Surrogate-model predictions

Compound	Functional	Remark	Work of separation [J/m²]
Ir (110) (Fm3̄m)/Zr₃AlN (001) (Cmcm) stack	surrogate r2SCAN+rVV10	-	5.5
Ir₃Ge₇ (110) (Im3̄m)/CaPtO₃ (110) (Cmcm) stack	surrogate r2SCAN+rVV10	this method failed a lab check: work of separation	2.7
Pd₇Se₂ (101̄) (P2₁/c)/PdCu₃ (100) (Pm3̄m) stack	surrogate r2SCAN+rVV10	-	3.2
V₃Sb (100) (Pm3̄n)/PtS (101) (P4₂/mmc) stack	surrogate r2SCAN+rVV10	this method failed a lab check: work of separation	2.8
HoHg (100) (Pm3̄m)/Er₂O₂Se (011̄1) (P3̄m1) stack	surrogate r2SCAN+rVV10	this method failed a lab check: work of separation	2
P63/mmc Pt2B(0001) on I4/mmm Ba2ZrS4(001)	surrogate r2SCAN+rVV10	this method failed a lab check: work of separation	1.4
AgScO₂ (011̄2) (R3̄m)/TaON (111̄) (P2₁/c) stack	surrogate r2SCAN+rVV10	-	1.7
Co₂Si (100) (Pnma)/TaON (100) (P2₁/c) stack	surrogate r2SCAN+rVV10	this method failed a lab check: work of separation	1.8
C2/c Cu6Sn5(001) on I4/mmm In(001)	surrogate r2SCAN+rVV10	-	1.6
In (110) (I4/mmm)/CaZn₂P₂ (0001) (P3̄m1) stack	surrogate r2SCAN+rVV10	this method failed a lab check: work of separation	0.8
Ti₄O₅ (100) (I4/m)/Cd (0001) (P6₃/mmc) stack	surrogate r2SCAN+rVV10	-	1.2
ZrSiSe (001) (P4/nmm)/YGa₂ (0001) (P6/mmm) stack	surrogate r2SCAN+rVV10	-	2